Estimates, from a fitted model

Each compound, then its ML-estimated zero-frequency dielectric constant
Cr2GeO4 12.4
Al0.96Fe0.04HO2 8.8
FeNi2BS5 12.9
Ba4PrB3O10 12.3
Na2TiTe3NiO10 19.6
Be0.4Mg0.6O 9.2
Ti2Ta2Gd6Au2O21 25.8
Gd2W2O7 19.0
Zn2CoO3 12.2
H2CO3 3.70
Fe2S3 16.9
Pr2LuNbO7 27.4
RbV2InO7 9.0
SeF6 3.59
Ba2TeO5 15.8
Ba2Yb0.7Ho0.3NbCe0.018O6.036 34.9
Sr4Zr3O10 (#139) 38.1
Mg0.9Hg0.1O 12.4
CSe2 3.99
LaTaS4 26.1
Y3Ge2BrO8 10.9
Ge0.74V0.21O1.7S0.3 8.1
CsCl2Br 5.8
PbZr0.43Ti0.57O3 333
Mg4Mn5O12 11.1
SmNbSnO6 21.5
Na3AlBi2O6 16.9
K2CaTa2O7 36.7
HBiMoWO8 (#88) 24.1
BaLi2Ta2O7 41.0
SrCu3Ge4O12 17.6
KTeH3SO8 6.7